ML-r2SCAN meta-GGA predicts that LiMg₂InGe₂ [Pnma] has a ΔE to next CB of 0.0 eV.
ML-r²SCAN+rVV10 predicts that Na₄PbSi₂Se₆ [C2] has a ΔE to next CB of 0.4 eV.
ML-r2SCAN meta-GGA predicts that CsTlMo₂O₈ [P3̄m1] has a ΔE to next CB of 0.9 eV.
ML-r²SCAN+rVV10 gives C18Br6F18P2 [P-1] a ΔE to next CB of 0.5 eV.